1L-MoSe₂ with an a-Zr₀.₆Si₀.₄O₁.₂₂N₀.₅₂ overlayer by ML-r²SCAN with hybrid band edges (remark: a learned potential made the glass; this method failed a lab check) => electron barrier 1.2 eV
Ba₂MnPd₃Mg₄ [P4/mbm, #127] by ML-DFT-HSE06 => predicted band gap 0.0 eV
Sn(110) (I4₁/amd)/Cu₂MgSiS₄(010) (Pmn2₁) interface by ML-r²SCAN+rVV10 with HSE06 band edges (remark: this method failed a lab check) => electron barrier 1.8 eV
GaAs/AlSb₀.₆₂₅As₀.₃₇₅ interface (substrate: GaSb(110)) by ML-HSE06 with spin–orbit coupling (remark: this method failed a lab check) => electron barrier from the first layer into the second 1.3 eV
YAlAs2 [P-4m2] by ML-r²SCAN+rVV10 (remark: without LO-TO splitting) => highest zone-center phonon 334 cm-1
BeEr₂S₄ [I4̄, #82], V_Er center, in the growth that favours it most by ML-r²SCAN with HSE06 band edges (remark: further charges may be stable) => formation energy with Fermi level in mid gap 1.4 eV
Al₀.₅In₀.₅As/In₀.₇₅Al₀.₂₅As₀.₇₅P₀.₂₅ interface (substrate: Al₀.₅₆₂₅Ga₀.₄₃₇₅Sb(001)) by ML-HSE06 with spin–orbit coupling (remark: this method failed a lab check) => electron barrier from the first layer into the second -0.2 eV
GdLa₇O₁₂ [I2₁2₁2₁, #24], at 300 K by ML-DFT-r2SCAN => isotopically pure lattice thermal conductivity 6 W/(m K)
Pu₃ZrSi₁₂Pd₄ [P1, #1] by ML-DFT-r2SCAN => bulk modulus 118 GPa
Na₃Ni₂NbO₆ [C2/m, #12] by ML-DFT-HSE06 => predicted band gap 4.4 eV
K₃Ac₃ZrS₈ [R3̄m, #166] by ML-HSE06+D3 => predicted band gap 3.2 eV
I4/mmm TaNi2(001) on Amm2 BaTiO3(010), fit 2 by ML-r²SCAN+rVV10 (remark: this method failed a lab check) => work of separation 1.7 J/m²
monolayer arsenene on TiSe2 by ML-r²SCAN+rVV10 with HSE06 band edges (remark: this method failed a lab check) => electron barrier 1.7 eV
Fe₂Mo₂O₉ [C2/m, #12] by ML-r²SCAN+U+rVV10 => bulk modulus 61 GPa
Cs₆PaO₆ [R3̄, #148] by ML-DFT-HSE06 => predicted band gap 0.0 eV
C₆H₁₆F₂N₂O₆SU [P1̄, #2] by ML-r²SCAN+rVV10 => shear modulus 9 GPa
RaCu₄Au₃O₁₂(011) surface [Cmmm, #65] by ML-DFT-r2SCAN => adsorption energy of H2O by r2SCAN -1.0 eV
TlCr₃Se₅ [C2/m, #12] by ML-r²SCAN+rVV10, without spin-orbit coupling, averaged at 300 K, over all directions => mean hole mass 1.0 mₑ
In₀.₀₆₂₅Al₀.₉₃₇₅As₀.₂₅Sb₀.₇₅/InSb₀.₀₆₂₅As₀.₉₃₇₅ interface (substrate: AlP₀.₀₆₂₅Sb₀.₉₃₇₅(001)) by ML-HSE06 with spin–orbit coupling (remark: this method failed a lab check) => hole barrier from the first layer into the second 0.1 eV
CrZn₃V₂(PO₄)₆ [R3, #146] by ML-DFT-HSE06 => predicted band gap 2.1 eV
GaAs₀.₅P₀.₂₅Sb₀.₂₅/InP₀.₃₇₅As₀.₆₂₅ interface (substrate: InP(001)) by ML-HSE06 with spin–orbit coupling (remark: this method failed a lab check) => electron barrier from the first layer into the second -0.4 eV
NaBaB₅O₉ [P2₁/c, #14], Naᵢ center, in the growth that favours it most by ML-r²SCAN with HSE06 band edges (remark: further charges may be stable) => formation energy with Fermi level in mid gap 0.3 eV
a-Si₀.₄₅Ge₀.₂₁Se₀.₂In₀.₁₄ by ML-r²SCAN+rVV10 (remark: a learned potential made the glass) => Young's modulus 69 GPa
Rh₂Al₃(112) surface [I4/mmm, #139] by ML-RPBE => adsorption energy of CH3 by RPBE 0.7 eV